Surrogate-model predictions

Formula; Functional; Remark; Interfacial work of separation [J/m2]
Fm-3m Au(110) on Pm-3m BaMoO3(100); ML-r²SCAN+rVV10; -; 1.53
orthorhombic BaAg2(011)/monoclinic LaTaO4(001) stack; ML-r²SCAN+rVV10; this method failed a lab check: work of separation; 1.12
orthorhombic NiGe(001)/orthorhombic Bi2TeO6(010) stack; ML-r²SCAN+rVV10; this method failed a lab check: work of separation; 1.73
trigonal CuScS2(11-20)/sodalite-type Ca4Al6O13(100) stack; ML-r²SCAN+rVV10; -; 1.04
tetragonal TiAl(110)/hexagonal Ti2InN(10-10) stack; ML-r²SCAN+rVV10; -; 1.88
cubic LaPd3(111)/rock-salt ThSe(100) stack; ML-r²SCAN+rVV10; -; 1.74
rock-salt ThSe(100)/cubic TmAu(111) stack; ML-r²SCAN+rVV10; -; 1.63
Au(001) coating on B-terminated MgB2(10−14); ML-r²SCAN+rVV10; this method has passed no lab check, and failed one on pairs that react; 2.45